| compound | space group | system | method | remark | result |
|---|---|---|---|---|---|
| KYGeSe<sub>4</sub> | P2<sub>1</sub> | - | ML-r²SCAN and r²SCAN+rVV10 | - | static k value 9.9 |
| a-InSnAs (atomic ratio In:Sn:As = 35:11:54) | - | - | ML-r²SCAN+rVV10 | a learned potential made the glass | Young's modulus (Y) 46.8 GPa |
| amorphous Si66Sr34 oxynitride with 35% N | - | - | ML-r²SCAN | a learned potential made the glass | estimated band gap (tail states included) 3.27 eV |
| cadmium indium aluminum telluride CdInAlTe<sub>4</sub> | I-4 | (100)-oriented surface | ML-r²SCAN+rVV10 | - | ionization potential (IP) 5.57 eV |
| CsTl(SeO<sub>4</sub>)<sub>2</sub> | R-3 | - | ML-r²SCAN | - | CBM effective mass 0.74 m0 |
| a-Si–Ta–O–N (32.5 at.% Si, 2.1 at.% Ta, 55.6 at.% O and 9.8 at.% N) | - | - | ML-r²SCAN | a learned potential made the glass | formation energy per atom (ΔE<sub>f</sub>) -2.56 eV/atom |
| Y2TiO5 | Pnma | - | ML-r²SCAN | - | effective mass of holes 2.56 m0 |
| Pm-3m CsHgF<sub>3</sub>(100)/P6<sub>3</sub>22 BaAl<sub>2</sub>O<sub>4</sub>(0001) stack | - | - | ML-r²SCAN+rVV10 with HSE06 band edges | - | valence band offset (film relative to the substrate) 0.12 eV |
| ZrZnPt<sub>2</sub> intermetallic | P4/mmm | (111)-oriented surface | ML-r²SCAN | - | E<sub>vac</sub> − E<sub>F</sub> 4.35 eV |
| V(110)/Si-terminated Mo<sub>3</sub>Si(110) (A15 type) | - | - | ML-r²SCAN+rVV10 | this method failed a lab check | work of separation 4.78 J m⁻² |
| Hf6TlSb | Pm-3 | (111) surface | ML-PBEsol | - | E<sub>vac</sub> − E<sub>F</sub> 3.72 eV |
| 1L α-In<sub>2</sub>Se<sub>3</sub> (tetrahedral In down) on a Ga(010) electrode | - | - | ML-r²SCAN+rVV10 with HSE06 band edges | this method failed a lab check | electron barrier height 0.32 eV |
| amorphous Sb37Ge20Te43 | - | - | ML-r²SCAN+rVV10 | a learned potential made the glass | dens. 5.81 g/cm³ |
| Fm-3m Pt(110) deposited on I-42m Cu<sub>2</sub>CdSiTe<sub>4</sub>(103) | - | - | ML-r²SCAN+rVV10 | this method failed a lab check | work of separation 2.59 J m⁻² |
| stannite-type Cu<sub>2</sub>CdGeTe<sub>4</sub> | - | V<sub>Cu</sub> center | ML-r²SCAN+rVV10 with HSE06 band edges | further charges may be stable | (0/−) acceptor level above the valence band 0.03 eV |
| yttrium chromium oxide YCrO<sub>3</sub> | R-3c | Y<sub>Cr</sub> center | ML-r²SCAN with HSE06 band edges | further charges may be stable | (+/0) donor level above the valence band 0.53 eV |
| crystalline AgPt gate electrode on Al<sub>2</sub>O<sub>3</sub> | - | - | ML-r²SCAN | a learned potential made the glass | rigid work of separation 0.89 J m⁻² |
| rubidium thorium uranium selenide Rb<sub>4</sub>Th<sub>3</sub>U<sub>3</sub>Se<sub>16</sub> | P-1 | - | ML-r²SCAN+rVV10 | - | CBM effective mass 12.2 m0 |
| Ag<sub>4</sub>SbS<sub>3</sub> | P6<sub>3</sub>/mmc | - | ML-r²SCAN | - | bare plasma frequency ω<sub>pl</sub> 2.80 eV |
| Al<sub>3</sub>Ga<sub>11</sub>SbAs<sub>10</sub>P<sub>3</sub> | Pmm2 | - | ML-r²SCANh | - | ion-clamped dielectric constant 10.0 |
| amorphous Ta44La29Al27 oxide | - | - | ML-r²SCAN | a learned potential made the glass | estimated band gap (tail states included) 4.02 eV |
| Sr<sub>2</sub>AlIn<sub>2</sub>Si<sub>5</sub>N<sub>11</sub> | P-1 | - | ML-r²SCAN+rVV10, quasi-harmonic to first order | - | direction-averaged linear expansion coefficient α<sub>L</sub>(300 K) computed with the r2SCAN functional 4.4 ppm/K |
| calcium silver telluride CaAg<sub>8</sub>Te<sub>6</sub> | R-3 | - | ML-r²SCAN+rVV10 | - | estimated energy band gap 0.00 eV |
| interface of Ba<sub>0.5</sub>Pb<sub>0.5</sub>Ti<sub>0.5</sub>Ge<sub>0.5</sub>O<sub>3</sub> with NaTa<sub>0.5</sub>Nb<sub>0.5</sub>O<sub>3</sub> on a (001) PbHf<sub>0.25</sub>Sn<sub>0.75</sub>O<sub>3</sub> substrate | - | - | an ML model of a dielectric-dependent hybrid+SOC | this method failed a lab check | conduction band offset (second layer relative to the first layer) -0.61 eV |